Neural-network predictions:

ML-r²SCAN predicts that La2MgRh2 (P4/mbm, #127) has a bulk modulus B of 73 GPa.

ML-r²SCAN gives P in Rh at 500 K a Gibbs free energy of grain boundary segregation of -1.50 eV.